Approximate values from a learned model for possibly hypothetical materials (not first-principles results):

| formula | symmetry | case | method | remark | (1+/0) charge transition level above the VBM [eV] |
|---|---|---|---|---|---|
| Y₂SnSe₄ | C2/m | Se on the Y site (SeY) | ML-DD-RSH-CAM | further charges may be stable | 0.3 |
| SrY2O4 | Pbcm | interstitial Y | ML-r2SCAN with HSE06 band edges | further charges may be stable | 4.9 |
| KLi4NbO5 | P-1 | F on O's site | ML-DD-RSH-CAM | further charges may be stable | 5.6 |
| Mg₃ZnTe₄ | P4̄3m | substitutional Al impurity at the Zn site (AlZn) | ML-HSE06 hybrid DFT | further charges may be stable | 2.7 |